A fitted model's guesses for known or invented materials.

When Na₆Lu₂Ga₃B₃O₁₅ (P1, triclinic) is calculated with ML-r²SCAN, the hole effective mass is 9.6 m_e.
We ran ML-r²SCAN on VNb₃₅InSi₁₇C₁₈(0001) (P3m1, trigonal) and found that its surface energy σ is 2.39 J m⁻².
When AlTiNS₂(101̄1) (P3̄m1, trigonal) is calculated with ML-r²SCAN, the E_vac − EF is 5.86 eV.
We ran ML-r²SCAN on Ta₈In (I4/mmm, tetragonal) and found that its K0 is 189 GPa.
When MgRhP (F4̄3m, cubic) is calculated with ML-r²SCAN, the estimated Eg is 0.00 eV.
We ran ML-r2SCAN+U on Mg₄MnO₅ (P2/c, monoclinic) (remark: without LO-TO splitting) and found that its highest-frequency Γ mode without LO–TO splitting is 603 cm⁻¹.
We ran ML-r²SCAN on SrYScO₄ (Pnna, orthorhombic) (remark: without LO-TO splitting) and found that its highest-frequency Γ mode without LO–TO splitting is 660 cm⁻¹.
We ran ML-r2SCAN+rVV10 with HSE06 band edges on a Fd3̄m Si (111)/Pa3̄ FeS₂ (100) stack and found that its valence-band offset (film minus the substrate) is 1.28 eV.
When Ta5Mn3Ga2Si2Ge (Im-3) is calculated with ML-r²SCAN, the ΔEf is -0.32 eV/atom.
We ran ML-r2SCAN+U+rVV10 on Hf₂Fe₃BCl₁₄ (P2/c, monoclinic) and found that its estimated Eg is 1.30 eV.
We ran ML-r2SCAN+rVV10 on a CuAu (101)/ilmenite-type MgTiO₃ (0001) stack (remark: this method failed a lab check) and found that its separation work is 0.80 J m⁻².
When the (01-11) surface of La2O2S (P-3m1) (from the bulk band edges) is calculated with ML-HSE06, the ionisation energy is 5.81 eV.
When a R3̄m CsICl₂ (011̄2)/Pca2₁ ZrO₂ (210) stack is calculated with ML-r2SCAN+rVV10 with HSE06 band edges, the valence-band offset (film minus the substrate) is 0.57 eV.
We ran ML-r²SCAN on Sr₄Be₆₁Si₆ (P321, trigonal) and found that its modulus of rigidity is 101 GPa.
When SrNiIn(100) (C2/m, monoclinic) is calculated with ML-r²SCAN, the F adsorption energy (r2SCAN) is -2.63 eV.
We ran ML-r2SCAN+rVV10 on amorphous Sb28Ge4S53Se15 (remark: a learned potential made the glass) and found that its density (d) is 3.95 g cm⁻³.
When La₂PN₄(101) (Pnma, orthorhombic) is calculated with ML-r²SCAN, the F adsorption energy (r2SCAN) is -1.43 eV.
When BiMgSbTeO₈(100) (C2, monoclinic) is calculated with ML-r²SCAN, the surface energy σ is 0.99 J m⁻².
When CdSc₂Se₄ (Cmmm, orthorhombic) is calculated with ML-r²SCAN, the average electron effective mass is 0.48 m_e.
We ran ML-r2SCAN+rVV10 with HSE06 band edges on a P2₁3 OsSi (110)/Pnma LaYO₃ (001) stack and found that its valence-band offset (film minus the substrate) is 3.46 eV.
When a ScNiGa₂ contact on CdS (0001̄) is calculated with ML-r²SCAN, the interfacial energy σ is -0.72 J m⁻².
When the CdTe/Hg₀.₅Zn₀.₀₆₂₅Cd₀.₄₃₇₅Te interface (substrate: Hg₀.₆₂₅Zn₀.₃₇₅Te(001)) is calculated with ML-HSE06 with spin–orbit coupling (remark: this method failed a lab check), the conduction-band offset (second layer minus the first layer) is -0.57 eV.
We ran ML-HSE06 on Li2AgO2 (Immm) and found that its estimated Eg is 1.95 eV.
When wolframite-type InNbO₄(010) (from the bulk band edges) is calculated with ML-HSE06, the ionisation energy is 7.96 eV.
We ran ML-r2SCAN+rVV10 on a dilute La solute in Bi (R-3m) and found that its dissolution energy from the elemental solute is -1.31 eV.
When Ta3Ni on amorphous ZrO2 with 4.5 O/nm² between them is calculated with ML-r²SCAN (remark: a learned potential made the glass), the unrelaxed work of separation is 3.55 J m⁻².
When TiSb₂O₇ (C2/c, monoclinic) is calculated with ML-r2SCAN+rVV10, the ΔEf is -2.06 eV/atom.
When NaNd₂Se₃(114) (Immm, orthorhombic) is calculated with ML-r²SCAN, the E_vac − EF is 2.64 eV.
When La₃NiAl₄ (Pmmn, orthorhombic) is calculated with ML-r2SCAN, from the Fermi surface, the direction-averaged plasma frequency is 2.27 eV.
We ran ML-HSE06 with spin–orbit coupling on the GaAs₁₋ₓPₓ (x = 0.9375)/MgS interface (substrate: GaP(001)) (remark: this method failed a lab check) and found that its conduction-band offset (second layer minus the first layer) is 0.11 eV.
We ran ML-r²SCAN on Ra₃(NO₄)₂ (P1, triclinic) (remark: without LO-TO splitting) and found that its highest-frequency Γ mode without LO–TO splitting is 1277 cm⁻¹.
When NbNi₂Rh₃ (P4̄m2, tetragonal) is calculated with ML-r²SCAN, the ΔEf is -0.29 eV/atom.